Neural-network predictions for possibly hypothetical materials (not calculations):

Q: What does ML-r2SCAN give for Ni3Zn4Al (C2/m)?
A: The ε_2 at 1.25 eV excluding the intraband (Drude) term is 20.6.

Task: estimate the ML-r2SCAN result for orthorhombic ZnZr2Ru intermetallic (Immm, no. 71).
Answer: ε_2 at 1.25 eV excluding the intraband (Drude) term 31.5